Wherever a method is named below, the value is a machine-learned estimate of what it would give, not a calculation or measurement. Some random noise has been added.

Next is the Pt3Sn(111)/V-terminated VB2(0001) boundary decorated with an amount of C equivalent to 1/3 ML (remark: this method has passed no lab check, and failed one on pairs that react), where ML-estimated r2SCAN+rVV10 puts the relaxed separation work (lower of the values for leaving the impurity on the film or on the substrate) at 3.7 J/m^2.
In this work, the relaxed separation work for TiN(001) deposited over a sheet density of 2.1e14 H atoms per cm² on Ti-terminated TiB2(0001) (remark: not checked against measurements) at the ML-estimated DFT (r2SCAN) level is about 2.4 J/m^2.
The ML-estimated r2SCAN+rVV10 prediction for the work of adhesion (energy per area to part the interface into relaxed surfaces, leaving the impurity where the energy is lower) of the Cu(001)/C-terminated WC(0001) interface with Mg at a dose of 7.8e14 cm^-2 (remark: this method has passed no lab check, and failed one on pairs that react) is 2.2 J/m^2.
Entry for an overlayer of Sb(0001) on C54-type TiSi2(111) with 8.9 atoms of Cr per square nanometre at the buried interface (remark: this method has passed no lab check, and failed one on pairs that react): ML-estimated r2SCAN+rVV10 relaxed separation work = about 1.9 J/m^2.
The short answer is that the ML-estimated DFT (r2SCAN) relaxed work of separation (impurity left on the energetically preferred surface) for the interface between Au(111) and BaSO4(100) containing a sheet density of 7.8e14 S atoms per cm² (remark: not checked against measurements) is 0.1 J/m^2.
